Estimates, from a fitted model

Columns: ML-estimated cell parameter c [ångströms]; ML-estimated shear modulus G [GPa]; ML-estimated melting point [kelvin]
Cu3ScB2 (P6/mmm) = 4.837 83 1522
Bi2Ba2Te2O (P63/mmc) = 18.11 17.9 1216
Zn3Ti5 (P63/mcm) = 7.62 59 1438
Cu4Nb5P4 (I4/m) = 3.891 89 1754